ML-r2SCAN+rVV10 with HSE06 band edges predicts that 1L h-BN/ZrC(100) (remark: this method failed a lab check) has an electron barrier of 2.4 eV. ML-HSE06, on the structure from r2SCAN gives Lu4CuPtO8 in Fd-3m an electronic permittivity of 4.9. ML-r2SCAN+rVV10 gives a-Si0.68Al0.32OxNy (N/(N+O) = 0.08) (remark: a learned potential made the glass) a formation energy of -2.8 eV/atom. ML-r2SCAN gives monoclinic Ge3 O12 W2(110) in C2/c an ionization potential of 8.4 eV. ML-r2SCAN+rVV10 predicts that rhombohedral CrSnS3 (chromium tin sulfide) in R-3 has an estimated band gap of 0.5 eV. ML-HSE06 + spin-orbit coupling predicts that In0.5Al0.5As0.875P0.125/Al0.0625Ga0.9375As0.4375Sb0.5625 on InP(001) (remark: this method failed a lab check) has a hole barrier from the first layer into the second of -0.7 eV. ML-r2SCAN+rVV10 predicts that tetragonal As2 Ga6 S5 Se3 Si1 in P42/mcm has a formation energy of -0.6 eV/atom. an ML model of the study of a defect (r2SCAN, against HSE06's band edges) gives a Fe_In center in rhombohedral AuInS2 (gold indium sulfide) in R-3m (remark: further charges may be stable) a defect's formation energy in mid-gap, under the growth that favours it of 0.7 eV. ML-r2SCAN gives amorphous Sb91Y9 oxide (remark: a learned potential made the glass) a formation energy of -1.9 eV/atom. ML-r2SCAN+rVV10 with HSE06 band edges predicts that Ca(111) on LiNbO3(11−20) (lithium niobate structure) has an electron barrier of 0.5 eV. ML-r2SCAN gives rhombohedral Ca3W2O9 (calcium tungsten oxide) in R-3c (temperature: 300 K) an isotopically pure lattice thermal conductivity of 1.7 W/(m K). ML-r2SCAN+rVV10 predicts that monolayer PtS2 on Fe(100) has a unrelaxed work of separation of 3.3 J/m². ML-r2SCAN+rVV10 gives the CoAl(110)/LiTaO3(11−20) (lithium niobate structure) interface (remark: this method failed a lab check) a work of separation of 1.6 J/m². ML-PBEsol gives trigonal Ni-Pd-Au compound Ni7PdAu24 in P-3m1 a resistivity at 300 K of 8 μΩ cm. ML-r2SCAN+rVV10 gives 1L GaTe/Rh(110) a unrelaxed work of separation of 1.7 J/m². ML-r2SCAN+rVV10 with HSE06 band edges predicts that Os(0001) on MgAl2O4(001) (spinel structure) has an electron barrier of 3.7 eV.